Approximate values: calculated results with some random noise added.

Result for the Al impurity in Ni at T = 650 K, approximate r²SCAN level, E_seg,min: -0.27 eV.
Approximate r²SCAN predicts the E_seg,min for the O impurity in Au at T = 550 K to be about -0.6 eV.
Here the E_seg,min for the Bi impurity in Al at T = 700 K is given by approximate r²SCAN as about -1.70 eV.
For the Co impurity in Ti at T = 500 K, the approximate r²SCAN E_seg,min is -0.84 eV.
